These calculated values have been blurred a little, so none is exact.

For reference, the approximate HSE06 + spin-orbit coupling valence band offset (first layer relative to the second layer) for the In0.375Al0.4375Ga0.1875As/InP heterojunction, (001) orientation, at the in-plane lattice constant of InP is about 0.03 eV.
For diffusion of the Nb_{Ti}-V_{Ti} complex in Ti (P6_3/mmc, hcp), approximate DFT (r2SCAN) gives the upper bound on the 3D migration barrier as 0.4 eV.
With approximate DFT (r2SCAN), the pair binding energy for Ga_{Hf} (q = -1) + N_{O} (q = -1) → (Ga_{Hf}–N_{O}) (q = -2) (positive means attraction) for the N_{O}-Ga_{Hf} associate in HfZrO4 (Pc, chemically ordered alloy) is -0.23 eV.
[approximate hybrid DFT (HSE06)] The (2+/+) CTL above the VBM for the N_{i}-S_{N} associate in hexagonal GaN (remark: the host may rearrange around S_N–N_i(+2)) is about 0.83 eV.
The conduction band offset (top layer relative to the bottom layer) for ZrSe2/WTe2 bilayer (remark: unreliable, as it has next to no gap), according to approximate r²SCAN+rVV10 with HSE06 band edges, is -1.10 eV.
Our approximate HSE06 + spin-orbit coupling estimate of the conduction band offset (second layer relative to the first layer) for In0.5625Ga0.4375As0.5Sb0.5/AlSb on InAs0.6875Sb0.3125(001) is 1.01 eV.
For C on Al's site next to Ge on Al's site in α-Al2O3 (R-3c), the pair binding energy for neutral pair from neutral constituents (positive means attraction) at the approximate hybrid DFT (HSE06) level of theory is about 1.9 eV.
Within approximate DFT (r2SCAN), the segregation energy at the most favorable site for Y in the Co matrix (T = 450 K) comes to -2.88 eV.
The table lists the approximate PBE0 (2+/+) CTL above the VBM for the V_{O}-V_{Be} associate in alpha-BeO as 0.5 eV.
